Surrogate-model predictions

wurtzite GaN, interstitial chlorine next to a cobalt interstitial; ML-estimated HSE06; binding energy, neutral complex from neutral partners: 1.6 eV
4H-SiC, nearest-neighbor pair of a Sn atom occupying a C site and Sc at a Si site; ML-predicted HSE06; binding energy (positive if they attract) (Sc_Si(-1) + Sn_C(+1) → Sc_Si–Sn_C(0)): 0.92 eV
m-HfO2, As at a site normally held by Hf paired with one C atom in place of a host Hf atom at nearest-neighbour distance; estimated HSE06; charge-conserving binding energy for As_Hf(-3) + C_Hf(-4) → As_Hf–C_Hf(-7): -0.37 eV
c-Si, F_Si-In_Si complex; surrogate HSE06; charge-conserving binding energy for F_Si(+3) + In_Si(-1) → F_Si–In_Si(+2): 2.51 eV
bulk hexagonal BN, selenium atom occupying a nitrogen site next to a beryllium interstitial; ML-predicted HSE06; binding energy (positive if they attract) (Se_N(+1) + Be_i(+2) → Se_N–Be_i(+3)): -1.76 eV
SiGe, ordered as zinc blende (the real alloy is random), substitutional P on the Ge site and N at an interstitial site on neighbouring sites; ML-predicted HSE06; Fermi-level-dependent binding energy at mid-gap: 0.89 eV
cubic Sc2O3 (Ia-3), Al_Sc-Sn_Sc complex; ML-HSE06; reaction energy gain for Al_Sc(+1) + Sn_Sc(+1) → Al_Sc–Sn_Sc(+2): -0.11 eV
molybdenite (MoS2) (P63/mmc), Ag_Mo-K_i pair; ML-HSE06; binding energy associated with Ag_Mo(-2) + K_i(+1) → Ag_Mo–K_i(-1): 1.01 eV